formula & symmetry & system & method & remark & result \\
\hline
intermetallic ScMnIrAl₂(001) & P4/nmm & - & ML-RPBE & - & RPBE ΔE_ads(*C) 2.05 eV \\
Ce6RuTe2 & P-62m & - & ML-DFT (r2SCAN) & - & bulk modulus B0 51.2 GPa \\
cerium iridium boride (CeIr₂B) & P6₂22 & neutral Ir vacancy (V_Ir), Ir-rich & ML-DFT (r2SCAN) & - & E_form 1.98 eV \\
Al₂Ga₂Si₃O₁₂ & P2₁ & - & ML-evGW0 & - & predicted band-gap energy 8.05 eV \\
W₃SiN & Cmcm & - & ML-DFT (r2SCAN) & - & plasma frequency 4.31 eV \\
NaRbB2C2 & P21 & - & ML-TASK & - & predicted band-gap energy 1.07 eV \\
intermetallic DyZn₃ & Pm3̄m & - & ML-DFT-PBEsol & - & bulk modulus B0 81 GPa \\
intermetallic Y₄Rh₉Cu₅ & R3̄m & - & ML-DFT (r2SCAN) & - & electron-phonon resistivity at 300 K 57 μΩ cm \\
Pt(001)/CaTiO₃(100) (orthorhombic perovskite structure) & - & - & ML-r2SCAN+rVV10 with HSE06 band edges & - & n-type SBH 0.71 eV \\
ZrTa2Se6 & C2/m & (10-1) surface & ML-r2SCAN+rVV10 & - & surface energy per unit area 0.28 J/m2 \\
CaMgCu6S8 & P1 & neutral S vacancy, S-rich & ML-r2SCAN+rVV10 & - & E_form 0.95 eV \\
Imm2 SrSi₆N₈(100)/Pnma LaYO₃(100) & - & - & ML-r2SCAN+rVV10 & this method failed a lab check & W_sep 2.84 J/m2 \\
(ZrO₂)₀.₆₄(TiO₂)₀.₂₇(SiO₂)₀.₀₉ glass & - & - & ML-r2SCAN+rVV10 & a learned potential made the glass & per-atom formation energy -3.51 eV/atom \\
potassium zinc indium selenide (KZn₂InSe₄) & I4̄2m & carriers: holes & ML-HSE06 with spin-orbit coupling where it matters, averaged at 300 K, over all directions & - & direction-averaged hole mass from HSE06 0.73 mₑ \\
Bi2BaO2Se2 & P42/nmc & (102) surface & ML-r2SCAN+rVV10 & - & surface energy per unit area 0.57 J/m2 \\
Al₀.₇₃Ta₀.₂₇O₁.₁₅₉N₀.₄₀₇ glass & - & - & ML-DFT (r2SCAN) & a learned potential made the glass & ΔE_form -2.51 eV/atom \\